Estimates, from a fitted model

For each compound: ML-estimated lattice thermal conductivity [W/(m K)]; ML-estimated ΔH_f [eV/atom]; ML-estimated volume per atom [Å³/atom]; ML-estimated heat conductivity [W/mK]
LaAgSn2, 1.68 -0.60 25.6 16.6
SrAg0.94Cu0.06N, 2.29 -0.42 19.66 2.17
VBi3, 1.75 -0.01 27.2 5.5
DyAgAs2, 2.66 -0.8 20.2 16.8
Sr6Li3InSb6, 1.10 -1.0 30.7 1.24
SrSmCdAgGe2, 1.82 -0.62 23.5 5.3
BaNi2Sb2, 2.42 -0.61 22.6 15.3
Cd0.15Mg2.85Sb1.5Bi0.49Te0.01, 0.71 -0.44 26.7 1.11
Bi1.26Sb0.74Te3, 1.08 -0.14 33.0 1.24
TaSbPt (space group F-43m), 5.2 -0.47 20.0 5.1
La3Ta2Ni3N4, 6.5 -1.1 15.26 10.6
Eu5Al2Sb6 (space group Pnma), 1.10 -1.0 31.8 1.25
BaFeO2, 2.51 -2.3 16.12 2.99
SmBe2P2, 11.7 -0.9 15.93 16.7
NbInHf2, 7.6 -0.27 20.6 19.4
Ag2CdGeTe4, 0.66 -0.19 31.0 0.84